# Approximate values from a learned model for materials that may not exist (not first-principles results)

Q: What does ML-r2SCAN+rVV10 give for (NH4)2MoBr6 [P1]?
A: The E$_{form}$ is -0.6 eV/atom.

Q: What does ML-r2SCAN, quasi-harmonic to first order give for YZr$_4$N$_4$ [I4/m, no. 87]?
A: The direction-averaged linear expansion coefficient α$_L$(300 K) computed with the r2SCAN functional is 6 10⁻⁶/K.